Output of a DFT surrogate for real and hypothetical materials:

Ti7Sn4 (space group R-3m) by ML-r²SCAN → RMS Fermi velocity 1.9 ×10⁵ m/s
KSb2(PO4)(SO4)2 (space group P-1) by ML-r²SCAN → mean longitudinal optical phonon energy 47 meV
orthorhombic TiGeVO₆ (space group Pna2₁) by ML-r2SCAN+U → mh* along c 9 mₑ
Cu2HfGe (space group Cmcm) by ML-r²SCAN → ε2 at 0.75 eV excluding the intraband (Drude) term 26